Rough figures, taken from calculations and perturbed at random.

The approximate r2SCAN with HSE06 band edges result for the electron barrier of TiSi2 on CdS(000-1) (remark: this method failed a lab check: a barrier's change between two contacts on one III–V crystal; this method failed a lab check: a barrier's change between two nitrides or other such compounds on Si or Ge) is about 0.17 eV.
When I4/m Nb$_{5}$Te$_{4}$ (110) on Ia-3 Y$_{2}$O$_{3}$ (110) (remark: this method failed a lab check: a barrier's change between two metals on one substrate) is treated with approximate r2SCAN+rVV10 with HSE06 band edges, the electron barrier is about 1.83 eV.
As for Si (111) with a Ni$_{2}$In$_{3}$ overlayer (remark: this method failed its lab check), the electron barrier with approximate r2SCAN with HSE06 band edges comes out at about 0.94 eV.
For P21/c MoO2(100) on Fd-3m ZnAl2O4(111) (remark: this method failed a lab check: a barrier's change between two metals on one substrate), we find the approximate r2SCAN+rVV10 with HSE06 band edges electron barrier to be about 4.3 eV.
The approximate r2SCAN with HSE06 band edges functional places the electron barrier for Sc3Si5 on AlN(000-1) (remark: this method failed its lab check) at 1.6 eV.
Approximate r2SCAN with HSE06 band edges predicts the electron barrier for 3C-SiC (100) with a Ni$_{3}$B overlayer (remark: this method failed its lab check) to be about 0.51 eV.
Note that the approximate r2SCAN+rVV10 with HSE06 band edges electron barrier for Cu3Au(111) on LaAlO3(11−20) (rhombohedral perovskite structure) is 1.65 eV.
Property: electron barrier; system: Fm-3m Pd (100) on F-43m TiPtSn (100) (remark: this method failed a lab check: a barrier's change between two metals on one substrate); approximate r2SCAN+rVV10 with HSE06 band edges value: about 1.1 eV.
Within the approximate r2SCAN with HSE06 band edges approximation, the electron barrier for Si (100) with a CaSi overlayer, with interfacial In (remark: this method failed its lab check) takes the value about 0.28 eV.
This section concerns BP (110) with a TiSi$_{2}$ overlayer (remark: this method failed a lab check: a barrier's change between two contacts on one III–V crystal; this method failed a lab check: a barrier's change between two nitrides or other such compounds on Si or Ge), whose electron barrier in approximate r2SCAN with HSE06 band edges is about 1.20 eV.
